Estimated by a model fitted to DFT

- P63/mmc Os(10-10) on P63/mmc Hf(10-10): ML-r2SCAN+rVV10 work of separation 5.88 J/m^2
- TiSi2(001) (Fddd) on rhombohedral IrF3(01-12): ML-r2SCAN+rVV10 (remark: this method failed a lab check: work of separation) work of separation 2.29 J/m^2
- rock-salt NiO(100) on cubic PbSe(100): ML-r2SCAN+rVV10 work of separation 0.72 J/m^2
- tetragonal PbClF(001) on tetragonal InGaAs2(001) [zincblende (100)]: ML-r2SCAN+rVV10 work of separation 0.54 J/m^2
- L12 NbRh3(111) on L12 NbIr3(100): ML-r2SCAN+rVV10 work of separation 5.48 J/m^2
- rhombohedral Bi(0001) on cubic YSe(100): ML-r2SCAN+rVV10 work of separation 0.72 J/m^2
- Pm-3m TbHg(111) on Pm-3m YAg(111): ML-r2SCAN+rVV10 work of separation 2.79 J/m^2
- P6322 Ni3N(0001) on F-43m AlAs(110): ML-r2SCAN+rVV10 (remark: this method failed a lab check: work of separation) work of separation 2.51 J/m^2
- P21/m TaS3(10-2) on I4/mmm ZrH2(101): ML-r2SCAN+rVV10 work of separation 1.16 J/m^2
- monoclinic Nb2O5(001) on rhombohedral MgCN2(01-12): ML-r2SCAN+rVV10 work of separation 0.62 J/m^2
- Pnma LaGaO3(001) on Fm-3m Mg2Ge(110): ML-r2SCAN+rVV10 work of separation 1.65 J/m^2
- tetragonal TaMoN(001) on tetragonal ThOTe(001): ML-r2SCAN+rVV10 (remark: this method failed a lab check: work of separation) work of separation 0.71 J/m^2
- P63/mmc Ti3AlC2(0001) on Fm-3m YB12(110): ML-r2SCAN+rVV10 work of separation 5.52 J/m^2
- cubic Fe4N(110) on tetragonal Pt3Ge(112): ML-r2SCAN+rVV10 work of separation 4.17 J/m^2
- C2/m TaAs2(20-1) on Pnnm OsSb2(101): ML-r2SCAN+rVV10 (remark: this method failed a lab check: work of separation) work of separation 1.78 J/m^2
- tetragonal Pt3Ge(101) on monoclinic Nb2O5(100): ML-r2SCAN+rVV10 (remark: this method failed a lab check: work of separation) work of separation 1.03 J/m^2
- Nb(110) on SrMoO4(112) (scheelite structure): ML-r2SCAN+rVV10 (remark: this method failed a lab check: a work of adhesion's change between two substrates) work of separation 1.7 J/m^2
- Cr(110) on CdF2(110) (fluorite structure): ML-r2SCAN+rVV10 (remark: this method failed a lab check: a work of adhesion's change between two substrates) work of separation 2.32 J/m^2
- Pm-3m SrHg(110) on F-43m BAs(110): ML-r2SCAN+rVV10 (remark: this method failed a lab check: work of separation) work of separation 1.35 J/m^2
- monoclinic TaSb2(20-1) on tetragonal NbP(001): ML-r2SCAN+rVV10 work of separation 2.89 J/m^2
- Rh(111)/Sb2O3(100) (valentinite structure) interface: ML-r2SCAN+rVV10 (remark: this method failed a lab check: a work of adhesion's change between two substrates) work of separation 0.8 J/m^2
- orthorhombic CoB(210) on C15 NdPt2(100): ML-r2SCAN+rVV10 work of separation 3.37 J/m^2
- cubic SiC2N4(100) on tetragonal BaAu2O4(100): ML-r2SCAN+rVV10 work of separation 1.23 J/m^2
- Pt(111)/B-terminated TaB2(0001) (aluminium diboride structure) interface: ML-r2SCAN+rVV10 (remark: this method has passed no lab check, and failed one on pairs that react) work of separation 3.69 J/m^2
- fluorite CaF2(110) on rhombohedral BaTiO3(11-20): ML-r2SCAN+rVV10 work of separation 1.08 J/m^2
- Cd(0001) on LaB6(111) (calcium hexaboride structure): ML-r2SCAN+rVV10 (remark: this method has passed no lab check, and failed one on pairs that react) work of separation 0.94 J/m^2
- β-W(110) on hexagonal WN(10-10): ML-r2SCAN+rVV10 work of separation 3.73 J/m^2
- Pm-3m CsCl(100) on Fm-3m K2SiF6(110): ML-r2SCAN+rVV10 work of separation 0.29 J/m^2
- cubic YZn(111) on cubic NbO(100): ML-r2SCAN+rVV10 work of separation 3.01 J/m^2
- α-V2C(010) on α-Ga(001): ML-r2SCAN+rVV10 work of separation 3.27 J/m^2
- tetragonal Ta2Se(001) on C15 MgCu2(111): ML-r2SCAN+rVV10 work of separation 0.98 J/m^2
- rhombohedral Bi(01-12) on monoclinic Pd5B2(201): ML-r2SCAN+rVV10 work of separation 1.93 J/m^2